Values estimated by a neural network.

Formula  Symmetry  System  Theory  Remark  Result
CrPdTi2  P-31m  -  ML-r2SCAN  probably metallic, and in good metals electrons carry most of the heat  minimum lattice thermal conductivity 1.1 W/(m K)
La2W3O12 (lanthanum(III) tungstate)  C2/c  -  ML-r2SCAN  -  Poisson ratio 0.30
Ba3CdTe4  P2/c  -  ML-r²SCAN+rVV10 shifted to the HSE06 gap  -  refractive index at long wavelengths 2.5
RuSn4Y5  P4/mmm  -  ML-r2SCAN  -  interband ε2 (0.5 eV) 49
Mg3V2Sn2O12  Amm2  -  ML-r2SCAN  -  distance to the next valence band 0.04 eV
AlCdSbTe  R3m  Co_Al defect  ML-HSE06  further charges may be stable  transition level below conduction band (0/-1) 1.5 eV
Cd2HNaO7Se2  P21/c  -  ML-r2SCAN  -  hole density of states mass 7 m_e
NbCrN on AlN(0001)  -  -  ML-r²SCAN with HSE06 band edges  this method failed a lab check  hole barrier 2.9 eV
Ra2Ta2O7  Imma  -  ML-r2SCAN  -  mean sound speed 3.3 km/s
Br4KSnTl  I4mm  -  ML-r²SCAN+rVV10 shifted to the HSE06 gap  -  estimated onset above band gap 0.00 eV
AgBr12LiNa2Zr2  P21  -  ML-r²SCAN + spin-orbit coupling  -  valence spin splitting coefficient α 0.115 eV Å
CMg2Pd  P63/mmc  -  ML-r2SCAN  -  lowest plasmon 11 eV
Au4SiZn  Cmcm  -  ML-r2SCAN  -  permittivity at 633 nm (ε1) -15
AgGa5S8  P-42m  at a temperature of 300 K  ML-r²SCAN+rVV10  -  median speed (heat carriers) 2.0 km/s
InO24Sb15  P1  -  ML-DD-r²SCANH with spin-orbit coupling  -  excess of the least direct gap over the band gap by DD-r2SCANH 0.07 eV
AgMg2AlSe4  I-42m  Sr on Ag's site, in the growth that favours it most  ML-r²SCAN+rVV10 with HSE06 band edges  further charges may be stable  formation energy with Fermi level at valence band top (charge +1) 0.2 eV
CMn3Pt  Pm-3m  -  ML-PBEsol  -  size of the spin polarisation at Fermi level 1 %
BeCeMnO6Sm  R-3m  -  ML-r2SCAN  4f moments left out  magnetisation 0.06 T
AuGaMgPd  F-43m  -  ML-r2SCAN  -  estimated band gap with spin-orbit coupling 0.0 eV
SrTaZnFePt2  P1  -  ML-r2SCAN  -  elastic constant (C12) 93 GPa
Cd3Ag2SbI5Br8  P21  -  ML-r²SCAN+rVV10 shifted to the HSE06 gap  -  onset of direct absorption at 1 per μm 1.1 eV
Sc2S3  Fddd  -  ML-r²SCAN+rVV10  -  net moment 0.00 μB per atom
Ga2N2Si4Y4Zr5  Pnma  -  ML-r2SCAN  -  colour CIELAB (L*) 74
O2PrSe  Cmcm  -  ML-r²SCAN+rVV10  -  Debye temperature 317 K